Learned estimates of DFT results for real and hypothetical materials

When LaCoSi$_2$ (space group P$\bar{3}$m1, trigonal) is calculated with ML-r²SCAN, the spectral reflectance R(λ) at 550 nm is 41.2 %.

When Ir$_4$OPF$_2$ (space group P2/m, monoclinic) is calculated with ML-r²SCAN, the spectral reflectance R(λ) at 550 nm is 44.2 %.

When Al$_7$CaSi$_2$ (space group I4/mmm, tetragonal) is calculated with ML-r²SCAN, the spectral reflectance R(λ) at 550 nm is 68.1 %.

We ran ML-r²SCAN on Pd3Ag (space group Pm-3m) and found that its spectral reflectance R(λ) at 550 nm is 63.4 %.

When BaSn$_2$GeC (space group Amm2, orthorhombic) is calculated with ML-r²SCAN, the spectral reflectance R(λ) at 550 nm is 51.8 %.

We ran ML-r²SCAN on Zn$_4$Al$_{11}$ (space group P$\bar{1}$, triclinic) and found that its spectral reflectance R(λ) at 550 nm is 85.3 %.

We ran ML-r²SCAN on Sc6Si15BPt6 (space group R-3m) and found that its spectral reflectance R(λ) at 550 nm is 49.3 %.

We ran ML-r²SCAN+rVV10 on BaSrCuS$_3$ (space group Cmcm, orthorhombic) and found that its spectral reflectance R(λ) at 550 nm is 9.9 %.

When TeMg$_2$IrZn (space group P4/mmm, tetragonal) is calculated with ML-r²SCAN, the spectral reflectance R(λ) at 550 nm is 36.3 %.

We ran ML-r²SCAN on VCo$_{12}$Ge$_3$ (space group P4/mmm, tetragonal) and found that its spectral reflectance R(λ) at 550 nm is 61.3 %.

We ran ML-r²SCAN+rVV10 on Ni2Bi3Te3Rh (space group Cmmm) and found that its spectral reflectance R(λ) at 550 nm is 57.8 %.

When Li2CaN (space group P3m1) is calculated with ML-r²SCAN, the spectral reflectance R(λ) at 550 nm is 18.9 %.

We ran ML-r²SCAN on LaZn$_2$V$_2$ (space group P4/nmm, tetragonal) and found that its spectral reflectance R(λ) at 550 nm is 56.7 %.

When Al$_5$SnSi$_2$ (space group I4/mcm, tetragonal) is calculated with ML-r²SCAN, the spectral reflectance R(λ) at 550 nm is 77.4 %.

We ran ML-r²SCAN on Ti$_2$AlIn (space group P4/mmm, tetragonal) and found that its spectral reflectance R(λ) at 550 nm is 48.3 %.

We ran ML-r²SCAN on Pd3Pt2In2 (space group C2/m) and found that its spectral reflectance R(λ) at 550 nm is 57.1 %.

We ran ML-r²SCAN on VRh$_2$Ge (space group P4/mmm, tetragonal) and found that its spectral reflectance R(λ) at 550 nm is 56.2 %.

We ran ML-r²SCAN on YbAu (space group Pnma, orthorhombic) and found that its spectral reflectance R(λ) at 550 nm is 60.8 %.

When CuAu2GeTe4 (space group I-4) is calculated with ML-r²SCAN+rVV10, the spectral reflectance R(λ) at 550 nm is 29.2 %.

We ran ML-r²SCAN on RuSnAl (space group P4/nmm, tetragonal) and found that its spectral reflectance R(λ) at 550 nm is 42.2 %.

We ran ML-r²SCAN on MgW$_3$Al$_9$ (space group C2/m, monoclinic) and found that its spectral reflectance R(λ) at 550 nm is 47.9 %.

When Mg$_2$Au$_2$Zn (space group Immm, orthorhombic) is calculated with ML-r²SCAN, the spectral reflectance R(λ) at 550 nm is 70.4 %.

We ran ML-r²SCAN on Zr3Co8Cu (space group R3m) and found that its spectral reflectance R(λ) at 550 nm is 57.3 %.

When HfCr3Ni6Au2 (space group I4/mmm) is calculated with ML-r²SCAN, the spectral reflectance R(λ) at 550 nm is 58.1 %.